cubic zinc aluminate (100) on top of rhombohedral zinc hexafluorostannate (01-12), fit 2 was studied in ML-r2SCAN+rVV10 (remark: this method failed a lab check), where its ideal work of separation (W_sep) equals 2.37 J m⁻².